Properties predicted by machine learning for real and hypothetical materials (not calculations).

* Ag (110)/1L ZrSe₃ contact: ML-r2SCAN+rVV10 with HSE06 band edges (remark: this method failed a lab check) n-type Schottky barrier 0.3 eV
* SrTe₂ (P2₁/m), (102̄) facet: ML-r2SCAN+rVV10 workfunction 4.4 eV